compound; symmetry; theory; estimated band gap [eV]
La4MoOSe6; Pmn21; ML-HSE06; 1.2